# Output of a DFT surrogate for known or invented materials

amorphous Nb0.9Ga0.1O2.4 on GaN
functional: ML-r2SCAN with hybrid band edges
remark: a learned potential made the glass; this method failed a lab check
conduction-band offset ΔEc (Nb0.9Ga0.1O2.4 relative to GaN): 0.83 eV

InGaP2 with an a-Hf0.5Sc0.5O1.5N0.17 overlayer
functional: ML-r2SCAN with hybrid band edges
remark: a learned potential made the glass; this method failed a lab check
conduction-band offset ΔEc (Hf0.5Sc0.5O1.5N0.17 relative to InGaP2): 1.78 eV

Ge7Sn with an a-Zr0.7Si0.3O2 overlayer
functional: ML-r2SCAN with hybrid band edges
remark: a learned potential made the glass; this method failed a lab check
conduction-band offset ΔEc (Zr0.7Si0.3O2 relative to Ge7Sn): 2.98 eV

amorphous Al0.7Zr0.3O1.65 on monolayer WSe2
functional: ML-r2SCAN with hybrid band edges
remark: a learned potential made the glass; this method failed a lab check
conduction-band offset ΔEc (Al0.7Zr0.3O1.65 relative to WSe2): 1.40 eV

4H-SiC with an a-Ge0.7Ti0.3O2 overlayer
functional: ML-r2SCAN with hybrid band edges
remark: a learned potential made the glass; this method failed a lab check
conduction-band offset ΔEc (Ge0.7Ti0.3O2 relative to 4H-SiC): 0.48 eV

GaAs with an a-Ta2Ba2O7 overlayer
functional: ML-r2SCAN with hybrid band edges
remark: a learned potential made the glass; this method failed a lab check
conduction-band offset ΔEc (Ta2Ba2O7 relative to GaAs): 1.92 eV

4H-SiC with an a-Nb0.9Ge0.1O2.45 overlayer
functional: ML-r2SCAN with hybrid band edges
remark: a learned potential made the glass; this method failed a lab check
conduction-band offset ΔEc (Nb0.9Ge0.1O2.45 relative to 4H-SiC): -0.10 eV

Ge with an a-Dy2O3 overlayer
functional: ML-r2SCAN with hybrid band edges
remark: a learned potential made the glass; this method failed a lab check; 4f levels left out
conduction-band offset ΔEc (Dy2O3 relative to Ge): 2.37 eV